# Neural-network predictions for possibly hypothetical materials (not first-principles results)

At the ML-DFT-r2SCAN level, a single Co ↔ Mo site swap in Co22Mo5 (Fdd2, orthorhombic) (charge: 0) shows an antisite pair formation energy (nearby sites) of 0.15 eV.
According to ML-DFT-r2SCAN, a single Ca ↔ La site swap in CaLaPt (F-43m, cubic) (charge: 0) has an antisite pair formation energy (nearby sites) of -0.28 eV.
According to ML-DFT-r2SCAN, a single La ↔ Pd site swap in GaLaPd2 (Pna2_1, orthorhombic) (charge: 0) has an antisite pair formation energy (nearby sites) of 2.40 eV.
According to ML-DFT-r2SCAN, a single Ti ↔ Na site swap in Na2O11Ti6 (C2/m, monoclinic) (charge: 0) has an antisite pair formation energy (nearby sites) of 2.29 eV.
According to ML-DFT-r2SCAN, Cu and Zn on each other's sites in ZnCu3NiO5 (I-42m) (charge: 0) has an antisite pair formation energy (nearby sites) of 0.46 eV.
According to ML-r2SCAN+rVV10, a single Sb ↔ Te site swap in Sb2TeTi2 (R3m, rhombohedral) (charge: 0) has an antisite pair formation energy (nearby sites) of 0.12 eV.
At the ML-DFT-r2SCAN level, a single Zn ↔ In site swap in In2YZn (P4/mmm, tetragonal) (charge: 0) shows an antisite pair formation energy (nearby sites) of 0.50 eV.
At the ML-DFT-r2SCAN level, a single Pd ↔ Si site swap in FPd2Si2 (I4/mmm, tetragonal) (charge: 0) shows an antisite pair formation energy (nearby sites) of 1.78 eV.
At the ML-DFT-r2SCAN level, Hf and Sn on each other's sites in Hf3Sn (Pm-3n) (charge: 0) shows an antisite pair formation energy (nearby sites) of 1.31 eV.
At the ML-DFT-r2SCAN level, a single Au ↔ La site swap in Au3La2Mg2Pt7Zn2 (I4/mmm, tetragonal) (charge: 0) shows an antisite pair formation energy (nearby sites) of 2.53 eV.
According to ML-DFT-r2SCAN, a single Rh ↔ Al site swap in Al3Rh (Pm-3n, cubic) (charge: 0) has an antisite pair formation energy (nearby sites) of 1.75 eV.
At the ML-DFT-r2SCAN level, a single Ga ↔ Ni site swap in Ga3Ni2 (P-3m1, trigonal) (charge: 0) shows an antisite pair formation energy (nearby sites) of 2.02 eV.
According to ML-DFT-r2SCAN, Au and Ge on each other's sites in Au5Sn2Ge2 (C2/m) (charge: 0) has an antisite pair formation energy (nearby sites) of 0.18 eV.
According to ML-r2SCAN+rVV10, a single Ir ↔ Cs site swap in Cs3H9Ir2 (R-3c, rhombohedral) (charge: 0) has an antisite pair formation energy (nearby sites) of 4.60 eV.
According to ML-DFT-r2SCAN, a single Th ↔ Hf site swap in Hf2O6Th (P3m1, trigonal) (charge: 0) has an antisite pair formation energy (nearby sites) of 0.76 eV.
According to ML-DFT-r2SCAN, a single Cu ↔ Mo site swap in Cu3Mo2O9 (Pnma, orthorhombic) (charge: 0) has an antisite pair formation energy (nearby sites) of 4.02 eV.
According to ML-DFT-r2SCAN, a single Fe ↔ Al site swap in AlBa2Cd4Fe3 (P4/mmm, tetragonal) (charge: 0) has an antisite pair formation energy (nearby sites) of 0.43 eV.
At the ML-r2SCAN+U level, a single La ↔ Cu site swap in Cu16La15O48Y (Cm, monoclinic) (charge: 0) shows an antisite pair formation energy (nearby sites) of 3.48 eV.
At the ML-DFT-r2SCAN level, a single Ge ↔ Nb site swap in niobium digermanide (NbGe2) (P6_222, hexagonal) (charge: 0) shows an antisite pair formation energy (nearby sites) of 4.03 eV.
At the ML-r2SCAN+U level, a single Ir ↔ Co site swap in Co2IrO4 (Fd-3m, cubic) (charge: 0) shows an antisite pair formation energy (nearby sites) of 1.31 eV.
At the ML-DFT-r2SCAN level, a single Fe ↔ V site swap in Fe5Ti4V3 (Amm2, orthorhombic) (charge: 0) shows an antisite pair formation energy (nearby sites) of 0.02 eV.
At the ML-DFT-r2SCAN level, Ni and W on each other's sites in WNi3 (P63/mmc) (charge: 0) shows an antisite pair formation energy (nearby sites) of 1.92 eV.
According to ML-DFT-r2SCAN, a single Be ↔ V site swap in Be4FeS8V (R3m, rhombohedral) (charge: 0) has an antisite pair formation energy (nearby sites) of 0.51 eV.
According to ML-DFT-r2SCAN, Rb and Hg on each other's sites in CsRbHg (R3m) (charge: 0) has an antisite pair formation energy (nearby sites) of 0.54 eV.
According to ML-r2SCAN+rVV10, Cd and Mg on each other's sites in MgCd4Se5 (P1) (charge: 0) has an antisite pair formation energy (nearby sites) of -0.02 eV.
At the ML-DFT-r2SCAN level, Al and Zn on each other's sites in ZnAl3 (P63/mmc) (charge: 0) shows an antisite pair formation energy (nearby sites) of 0.15 eV.
At the ML-DFT-r2SCAN level, a single Se ↔ Pt site swap in Pt3Se2 (Aem2, orthorhombic) (charge: 0) shows an antisite pair formation energy (nearby sites) of 2.80 eV.
According to ML-DFT-r2SCAN, a single Pd ↔ Pb site swap in Pb4PdPt3 (P-62m, hexagonal) (charge: 0) has an antisite pair formation energy (nearby sites) of 1.51 eV.
According to ML-DFT-r2SCAN, Pt and Mg on each other's sites in MgPt2 (I4/mmm) (charge: 0) has an antisite pair formation energy (nearby sites) of 1.78 eV.
According to ML-DFT-r2SCAN, Ga and Ti on each other's sites in Ti3Ga (P42/n) (charge: 0) has an antisite pair formation energy (nearby sites) of 1.43 eV.
At the ML-DFT-r2SCAN level, a single Pd ↔ Ni site swap in NiPd7 (Fm-3m, cubic) (charge: 0) shows an antisite pair formation energy (nearby sites) of -0.02 eV.
At the ML-r2SCAN+rVV10 level, Cu and Cs on each other's sites in CsCu2NbTe4 (C2) (charge: 0) shows an antisite pair formation energy (nearby sites) of 2.71 eV.